These calculated values have been blurred a little, so none is exact

1. 4H-SiC, germanium–oxygen complex (Ge_Si–O_i): approximate HSE E_b for (Ge_Si-O_i)⁺ formed from Ge_Si⁰ + O_i⁺ (isolated defects minus complex) -0.1 eV